Approximate values: calculated results with some random noise added.

For a system consisting of Ag(001) on SiO2(0001) (quartz structure), the approximate r2SCAN+rVV10 with HSE06 band edges electron Schottky barrier is 1.6 eV.
[approximate r2SCAN with HSE06 band edges] The electron Schottky barrier for the interface between NiGa and GaSb(001) (remark: this method failed a lab check: a barrier's change between two contacts on one III–V crystal; this method failed a lab check: a barrier's change between two nitrides or other such compounds on Si or Ge) is -0.39 eV.
In the case of the Fe(110)–WO₃(010) (monoclinic tungsten trioxide structure) interface, the electron Schottky barrier from approximate r2SCAN+rVV10 with HSE06 band edges is 0.11 eV.
Approximate r2SCAN with HSE06 band edges predicts the electron Schottky barrier for the interface between IrO₂ and AlP(001) (remark: this method failed a lab check: a barrier's change between two contacts on one III–V crystal; this method failed a lab check: a barrier's change between two nitrides or other such compounds on Si or Ge) to be about 1.4 eV.
This section concerns Hf2Au on Ge(001) (remark: this method failed its lab check), whose electron Schottky barrier in approximate r2SCAN with HSE06 band edges is 0.4 eV.
When the interface between V₃Si and AlN(0001) (remark: this method failed its lab check) is treated with approximate r2SCAN with HSE06 band edges, the electron Schottky barrier is about 1.41 eV.
Note that the approximate r2SCAN+rVV10 with HSE06 band edges electron Schottky barrier for HoMg(100) on a SrV₂O₆(001) substrate (remark: this method failed a lab check: a barrier's change between two metals on one substrate; 4f levels left out) is about 0.52 eV.
The approximate r2SCAN with HSE06 band edges functional places the electron Schottky barrier for the interface between VPt and AlGaN₂(0001) (remark: this method failed its lab check) at about 1.8 eV.
Modelling the interface between NiBi₂ and GaN(101̄0) (remark: this method failed its lab check) with approximate r2SCAN with HSE06 band edges, one finds that the electron Schottky barrier is about 1.2 eV.
In the approximate r2SCAN+rVV10 with HSE06 band edges description of the 1L-MoSi₂N₄/Ni(100) interface (remark: this method failed a lab check: a barrier's change between two contacts, against spectra), the electron Schottky barrier is -0.2 eV.
The electron Schottky barrier that approximate r2SCAN+rVV10 with HSE06 band edges assigns to Im-3m Ta(110) on I-42d CuGaS2(101) (remark: this method failed a lab check: a barrier's change between two metals on one substrate) is 0.37 eV.
The approximate r2SCAN+rVV10 with HSE06 band edges number for the electron Schottky barrier of the 1L-arsenene/Os(0001) interface (remark: this method failed a lab check: a barrier's change between two contacts, against spectra) is about 0.55 eV.
Entry for Cmcm HfGe2(010) on R3m MoS2(0001) (remark: this method failed a lab check: a barrier's change between two metals on one substrate): approximate r2SCAN+rVV10 with HSE06 band edges electron Schottky barrier = about 0.09 eV.
At the approximate r2SCAN with HSE06 band edges level, the electron Schottky barrier for AuAl2 on Ge(001) (remark: this method failed its lab check) is about 1.0 eV.
For a-GeMgO₃/GaN (remark: a learned potential made the glass; this method failed a lab check: barrier for electrons), approximate r2SCAN with hybrid band edges gives the CBO (GeMgO₃ relative to GaN) as 1.05 eV.
In the approximate r2SCAN+rVV10 with HSE06 band edges description of the TiAl(101)–LaScO₃(001) (orthorhombic perovskite structure) interface, the electron Schottky barrier is 1.7 eV.
In the case of V2C on AlAs(110) (remark: this method failed its lab check), the electron Schottky barrier from approximate r2SCAN with HSE06 band edges is 1.08 eV.
